Calculated results with some random noise added

m-HfO<sub>2</sub>, Al-for-Hf substitution complexed with an O vacancy defect by approximate HSE06 → transition level ε(+/0) measured from the VBM 4.17 eV